Te2MoPt5Rh3 [#194], Te hopping between interstitial positions, path: the easiest / ML-r2SCAN on a learned potential's paths / migration barrier: 0.81 eV
Ni4Rh4Ga [I4/mmm] / ML-r2SCAN meta-GGA / bulk modulus: 220 GPa
amorphous Tm0.9Ca0.1O0.88N0.38 on InGaAs2 / ML-r2SCAN with hybrid band edges (remark: a learned potential made the glass; this method failed a lab check; 4f levels left out) / electron barrier: 2.05 eV
Fe7Ge5Si19 [#148] / ML-r2SCAN meta-GGA / shear modulus: 92 GPa
NbCrYO7(11-20) surface [#160], from the bulk band edges / ML-HSE06 hybrid DFT / ionization potential: 9.11 eV
SiSnGe8Se12 [C2/c] / ML-r2SCAN+rVV10 / mean electron mass: 0.51 electron masses
Bi5Ba8At [#82] / ML-r2SCAN+rVV10 / mean electron mass: 0.35 electron masses
monolayer GaSe on Ir(111) / ML-r2SCAN+rVV10 with HSE06 band edges (remark: this method failed a lab check) / electron barrier: 1.01 eV
ZrCr2 deposited on GaAs (001) / ML-r2SCAN with HSE06 band edges (remark: this method failed a lab check) / electron barrier: 0.55 eV
UMnTePt2WO12 [#15] / ML-HSE06 hybrid DFT / predicted band gap: 1.86 eV
InGeAsO6 [#102] / ML-r2SCAN+rVV10 / predicted band gap: 1.49 eV
Hf3N5 [#123] / ML-DFT (PBEsol) / bulk modulus: 220 GPa